Estimates for ideal, clean interfaces

When Au(001) on LiGaO2(100) (β-NaFeO2 structure) is calculated with surrogate r2SCAN+rVV10 (remark: this method failed a lab check: a work of adhesion's change between two substrates), the work of separation is 1.37 J/m².